Estimates for ideal, clean interfaces

CdTe(110) with a CaIr₂P₂(10-10) overlayer
functional: estimated r2SCAN+rVV10
interface separation energy: 1 J/m2

SrO(100) with an YRh₂(110) overlayer
functional: estimated r2SCAN+rVV10
remark: this method failed a lab check: work of separation
interface separation energy: 1.6 J/m2

ScRh₃(100) with a ScGe₂(001) overlayer
functional: estimated r2SCAN+rVV10
interface separation energy: 4.6 J/m2

HfC(100) with a Pd₄S(100) overlayer
functional: estimated r2SCAN+rVV10
interface separation energy: 2.9 J/m2

Pd₂Ge(11-21) with a ScPt₃(111) overlayer
functional: estimated r2SCAN+rVV10
interface separation energy: 3.2 J/m2

Pnma MoGe2(001) on I-42d ZnSnP2(110)
functional: estimated r2SCAN+rVV10
remark: this method failed a lab check: work of separation
interface separation energy: 2.1 J/m2

Fd-3m ZrW2(110) on P63mc MoN(10-10)
functional: estimated r2SCAN+rVV10
interface separation energy: 4.4 J/m2

PtSn(10-10) with a Cr₃C₂(101) overlayer
functional: estimated r2SCAN+rVV10
interface separation energy: 2.6 J/m2

Ni₃N(0001) with a Zr(10-10) overlayer
functional: estimated r2SCAN+rVV10
interface separation energy: 5.7 J/m2

Ca(111)/La₂O₃(0001) (A-type sesquioxide type)
functional: estimated r2SCAN+rVV10
remark: this method failed a lab check: a work of adhesion's change between two substrates
work of interfacial separation per unit area: 1.1 J/m2

I41md NbP(101) on Im-3m Mo(100)
functional: estimated r2SCAN+rVV10
interface separation energy: 4.7 J/m2

Ti₂AlC(0001) with a PrMg(111) overlayer
functional: estimated r2SCAN+rVV10
interface separation energy: 2.6 J/m2

TbVO₄(110) with a CaCrO₄(110) overlayer
functional: estimated r2SCAN+rVV10
interface separation energy: 1.1 J/m2

AuI(001) with a Cs(100) overlayer
functional: estimated r2SCAN+rVV10
remark: this method failed a lab check: work of separation
interface separation energy: 0.7 J/m2

CoPt(100) with a MgB₂(10-11) overlayer
functional: estimated r2SCAN+rVV10
interface separation energy: 3.7 J/m2

Li₂S(111) with an YPd₃(100) overlayer
functional: estimated r2SCAN+rVV10
remark: this method failed a lab check: work of separation
interface separation energy: 1 J/m2

I4/mcm CuAl2(211) on P-3m1 MgBr2(0001)
functional: estimated r2SCAN+rVV10
remark: this method failed a lab check: work of separation
interface separation energy: 0.3 J/m2

LaN(100) with a PrPt₂(100) overlayer
functional: estimated r2SCAN+rVV10
remark: this method failed a lab check: work of separation
interface separation energy: 2.2 J/m2

AgMg(110)/Pd₂Si(11−21) (Fe2P type)
functional: estimated r2SCAN+rVV10
remark: this method has passed no lab check, and failed one on pairs that react
work of interfacial separation per unit area: 2.4 J/m2

TlAgTe(001) with a TaNi₃(001) overlayer
functional: estimated r2SCAN+rVV10
remark: this method failed a lab check: work of separation
interface separation energy: 2.1 J/m2

ZnWO₄(010) with a Cu(110) overlayer
functional: estimated r2SCAN+rVV10
remark: this method failed a lab check: work of separation
interface separation energy: 1 J/m2

Fd-3m HfMo2(100) on Cmce CoGe2(201)
functional: estimated r2SCAN+rVV10
interface separation energy: 4 J/m2

Ta₂Se(001) with a MnAs(10-10) overlayer
functional: estimated r2SCAN+rVV10
interface separation energy: 0.4 J/m2

AlSb(100) with an YbHg(111) overlayer
functional: estimated r2SCAN+rVV10
remark: this method failed a lab check: work of separation
interface separation energy: 1.7 J/m2